the ScAlN2(110) [Pmc2_1] [wurtzite (10-10)]/Pd3P2S8(0001) [P-3m1] heterointerface was studied in ML-r2SCAN+rVV10 with HSE06 band edges, where its hole barrier from ScAlN2 into Pd3P2S8 equals 1.3 eV. Within ML-r2SCAN+rVV10 with HSE06 band edges, the LiC(011) [Immm]/CaSO4(100) [Cmcm] heterointerface is found to have a hole barrier from LiC into CaSO4 of 2.1 eV. Within ML-r2SCAN+rVV10 with HSE06 band edges, the TiO2(101) [I4_1/amd]/GeO2(110) [P4_2/mnm] heterointerface, lattice match 2 is found to have a hole barrier from TiO2 into GeO2 of -0.1 eV. the ZrS3(001) [P2_1/m]/AlN(11-20) [P6_3mc] heterointerface was studied in ML-r2SCAN+rVV10 with HSE06 band edges, where its hole barrier from ZrS3 into AlN equals -0.3 eV. the V2O5(001) [P2_1/m]/BaSe3(001) [P-42_1m] heterointerface was studied in ML-r2SCAN+rVV10 with HSE06 band edges, where its hole barrier from V2O5 into BaSe3 equals -2.0 eV. Within ML-r2SCAN+rVV10 with HSE06 band edges, I4/mmm BaO2(001) on P-3m1 CaMg2As2(0001) is found to have a hole barrier from BaO2 into CaMg2As2 of -2.4 eV. Pnnm PtO2(010) on I41/a CaWO4(001) was studied in ML-r2SCAN+rVV10 with HSE06 band edges, where its hole barrier from PtO2 into CaWO4 equals 1.6 eV. the ScPdSb(110) [F-43m]/BiFeO3(11-20) [R3c] heterointerface was studied in ML-r2SCAN+rVV10 with HSE06 band edges, where its hole barrier from ScPdSb into BiFeO3 equals 2.6 eV. Within ML-r2SCAN+rVV10 with HSE06 band edges, the BeO(10-10) [P6_3mc]/InTaO4(010) [P2/c] heterointerface is found to have a hole barrier from BeO into InTaO4 of 0.1 eV. Within ML-r2SCAN+rVV10 with HSE06 band edges, Fm-3m BaO(100) on Fd-3m MgAl2O4(110) is found to have a hole barrier from BaO into MgAl2O4 of 2.3 eV. the BaO(100) [Fm-3m]/Ta2O5(100) [C2/c] heterointerface was studied in ML-r2SCAN+rVV10 with HSE06 band edges, where its hole barrier from BaO into Ta2O5 equals 1.4 eV. Within ML-r2SCAN+rVV10 with HSE06 band edges, the MoS2(0001) [R3m]/CsGeI3(11-20) [R3m] heterointerface is found to have a hole barrier from MoS2 into CsGeI3 of -0.4 eV. Within ML-r2SCAN+rVV10 with HSE06 band edges, Ibam SiS2(100) on P-3m1 MgAl2C2(10-11) is found to have a hole barrier from SiS2 into MgAl2C2 of -3.2 eV. Within ML-r2SCAN+rVV10 with HSE06 band edges, the Rb2Te(110) [Fm-3m]/InGaZnO4(11-20) [R3m] heterointerface is found to have a hole barrier from Rb2Te into InGaZnO4 of 1.6 eV. Within ML-r2SCAN+rVV10 with HSE06 band edges, Pnma BaI2(101) on Pmn21 Ag3PSe4(010) is found to have a hole barrier from BaI2 into Ag3PSe4 of -1.0 eV. Within ML-r2SCAN+rVV10 with HSE06 band edges, the Mg2PN3(100) [Cmc2_1]/GaSb(100) [F-43m] heterointerface is found to have a hole barrier from Mg2PN3 into GaSb of -1.9 eV. the WO3(001) [P4/nmm]/ZrSe3(001) [P2_1/m] heterointerface was studied in ML-r2SCAN+rVV10 with HSE06 band edges, where its hole barrier from WO3 into ZrSe3 equals -2.1 eV. Within ML-r2SCAN+rVV10 with HSE06 band edges, the Li2PdO2(001) [Immm]/SrZrO3(100) [Pm-3m] heterointerface is found to have a hole barrier from Li2PdO2 into SrZrO3 of 0.6 eV. the SrAs(10-10) [P-62m]/InP(100) [F-43m] heterointerface was studied in ML-r2SCAN+rVV10 with HSE06 band edges, where its hole barrier from SrAs into InP equals 0.5 eV. Within ML-r2SCAN+rVV10 with HSE06 band edges, the Gd2Ti2O7(110) [Fd-3m]/Si(110) [Fd-3m] heterointerface, lattice match 2 (remark: 4f levels left out) is found to have a hole barrier from Gd2Ti2O7 into Si of -3.4 eV. Within ML-r2SCAN+rVV10 with HSE06 band edges, the MoO3(100) [Pnma]/PdP2O6(210) [Pmna] heterointerface is found to have a hole barrier from MoO3 into PdP2O6 of -1.3 eV. Within ML-r2SCAN+rVV10 with HSE06 band edges, the La2Si2O7(001) [P2_1/c]/Ge2Sb2Te5(0001) [P-3m1] heterointerface is found to have a hole barrier from La2Si2O7 into Ge2Sb2Te5 of -2.9 eV. Within ML-r2SCAN+rVV10 with HSE06 band edges, the Sr3P4(110) [Fdd2]/HgTe(11-20) [P6_3mc] heterointerface is found to have a hole barrier from Sr3P4 into HgTe of -0.1 eV. the BiCuS2(001) [Pnma]/SiO2(001) [I-42d] heterointerface was studied in ML-r2SCAN+rVV10 with HSE06 band edges, where its hole barrier from BiCuS2 into SiO2 equals 3.6 eV. Within ML-r2SCAN+rVV10 with HSE06 band edges, the WS2(0001) [P6_3/mmc]/La2O3(110) [Ia-3] heterointerface is found to have a hole barrier from WS2 into La2O3 of 0.1 eV. R-3m RbErS2(10-14) on P63mc InN(10-10), fit 2 was studied in ML-r2SCAN+rVV10 with HSE06 band edges (remark: 4f levels left out), where its hole barrier from RbErS2 into InN equals -0.3 eV. the InAs(110) [F-43m]/Bi2SiO5(110) [Cmc2_1] heterointerface, lattice match 3 was studied in ML-r2SCAN+rVV10 with HSE06 band edges, where its hole barrier from InAs into Bi2SiO5 equals 2.2 eV. Within ML-r2SCAN+rVV10 with HSE06 band edges, P63/mmc InSe(0001) on C2/c Y2SiO5(10-1) is found to have a hole barrier from InSe into Y2SiO5 of 2.1 eV. F-43m BP(100) on I4/mmm Ca4Sb2O(001), fit 2 was studied in ML-r2SCAN+rVV10 with HSE06 band edges, where its hole barrier from BP into Ca4Sb2O equals 0.0 eV. Within ML-r2SCAN+rVV10 with HSE06 band edges, Ibam SiS2(010) on P3221 SiO2(01-11) is found to have a hole barrier from SiS2 into SiO2 of 2.6 eV. Within ML-r2SCAN+rVV10 with HSE06 band edges, the CdTe(110) [F-43m]/CaCO3(21-34) [R-3c] heterointerface is found to have a hole barrier from CdTe into CaCO3 of 2.5 eV. the CaSc2O4(001) [Pnma]/PbSe(100) [Fm-3m] heterointerface was studied in ML-r2SCAN+rVV10 with HSE06 band edges, where its hole barrier from CaSc2O4 into PbSe equals -2.6 eV.